However they are worded, all statements below give machine-learned estimates of the named method's results, not calculations or measurements. Some random noise has been added.

In surrogate r2SCAN, the segregation energy (minimum dopant energy over interface sites minus its energy within the semiconductor) associated with Sb substituting for Si at the Pt2Si/Si(111) interface (remark: an idealized interface) is about -0.9 eV.
Density functional theory with surrogate r2SCAN puts the interfacial work of separation (both surfaces relaxed, impurity retained by the one that binds it more strongly) for a film of Pd(111) on sinoite-type Si2N2O(110) with 7.9 atoms/nm² of B at the interface (remark: not checked against measurements) at 1.48 J/m2.
In this work, the interfacial work of separation for Sn(100) on δ-MoN-type MoN(0001) with 2.6e14 atoms/cm² of O between them (remark: this method has passed no lab check, and failed one on pairs that react) at the surrogate r2SCAN+rVV10 level is 1.48 J/m2.
Our surrogate HSE06 estimate of the association energy (energy released on pairing, with all species neutral) for a complex of the Mn_i defect and one Bi atom in place of a host O atom at nearest-neighbour separation in monoclinic HfO2 is 2.16 eV.
With the surrogate r2SCAN functional, the relaxed separation work for the Bi(0001)/V-ended VB2(0001) (aluminium diboride structure) boundary decorated with 13.0 atoms of N per square nanometre (remark: not checked against measurements) works out to 0.1 J/m2.
